Estimated by a model fitted to DFT

surrogate hybrid DFT (HSE06) predicts that vacancy-mediated Re diffusion on the Ge sublattice in Ge (doubly negative) has a migration barrier of 1.61 eV.
ML-predicted DFT (r2SCAN) gives vacancy-mediated Ni diffusion on the C sublattice in 3C-SiC (net charge 0) a migration barrier of 4.36 eV.
estimated DFT (r2SCAN) predicts that vacancy-mediated Y diffusion on the Hf sublattice in monoclinic HfO₂ (net charge -5) has a migration barrier of 2.74 eV.
ML-hybrid DFT (HSE06) predicts that vacancy-mediated As diffusion on the Ti sublattice in anatase TiO₂ (triply negative) has a migration barrier of 2.51 eV.